These calculated values have been blurred a little, so none is exact.

The approximate r²SCAN+rVV10 with HSE06 band edges band offset CBM(YOI) − CBM(Mo0.5W0.5Te2) for the YOI/MoxW1−xTe2 (x = 0.5) vdW heterojunction is about 1.02 eV.
Note on the LaOBr/WSi2N4 vdW heterojunction: band offset CBM(LaOBr) − CBM(WSi2N4) with approximate r²SCAN+rVV10 with HSE06 band edges is 0.0 eV.
Going by approximate r²SCAN+rVV10 with HSE06 band edges, the band offset CBM(MoSeTe) − CBM(PtSe2) for the MoSeTe/PtSe2 vdW heterojunction should be 0.52 eV.
Q: What is the approximate r²SCAN+rVV10 with HSE06 band edges band offset CBM(ZrNI) − CBM(In2Se3-up) for ZrNI on In2Se3-up (remark: unreliable, as it has next to no gap)? A: 0.3 eV.
With the approximate r²SCAN+rVV10 with HSE06 band edges functional, the band offset CBM(CF) − CBM(WSe2) for the CF/WSe2 vdW heterojunction works out to about -0.94 eV.
The entry for the HfSeS/MoxW1−xS2 (x = 0.75) vdW heterojunction records the approximate r²SCAN+rVV10 with HSE06 band edges band offset CBM(HfSeS) − CBM(Mo0.75W0.25S2) as about -0.7 eV.
The band offset CBM(Bi2Te2Se) − CBM(In2Se3-tet) obtained with approximate r²SCAN+rVV10 with HSE06 band edges for Bi2Te2Se on In2Se3-tet is -1.00 eV.
For the WSe2/HfNCl vdW heterojunction, the band offset CBM(WSe2) − CBM(HfNCl) expected from approximate r²SCAN+rVV10 with HSE06 band edges is 0.4 eV.
System: the MgBr2/PbI2 vdW heterojunction; functional: approximate r²SCAN+rVV10 with HSE06 band edges; band offset CBM(MgBr2) − CBM(PbI2): 1.50 eV.
The predicted band offset CBM(BiBrTe) − CBM(ZrNBr) for BiBrTe on ZrNBr, using approximate r²SCAN+rVV10 with HSE06 band edges, is 0.39 eV.
Approximate r²SCAN+rVV10 with HSE06 band edges predicts the band offset CBM(PtS2) − CBM(HfSSe) for the PtS2/HfSSe vdW heterojunction to be about 0.4 eV.
Question: For the WSi2N4/MoSi2N4 vdW heterojunction, what is the band offset CBM(WSi2N4) − CBM(MoSi2N4) in approximate r²SCAN+rVV10 with HSE06 band edges? Answer: 0.54 eV.
The approximate r²SCAN+rVV10 with HSE06 band edges data give the band offset CBM(HfSe2) − CBM(PtS2) for the HfSe2/PtS2 vdW heterojunction as about 0.06 eV.
In the case of BN on PdSe2, the band offset CBM(BN) − CBM(PdSe2) from approximate r²SCAN+rVV10 with HSE06 band edges is 2.5 eV.
Approximate r²SCAN+rVV10 with HSE06 band edges | the MgBr2/SnS2 vdW heterojunction | band offset CBM(MgBr2) − CBM(SnS2) | 2.83 eV
Approximate r²SCAN+rVV10 with HSE06 band edges band offset CBM(BiOI) − CBM(HfNI) for BiOI on HfNI (remark: unreliable, as it has next to no gap): -1.04 eV.
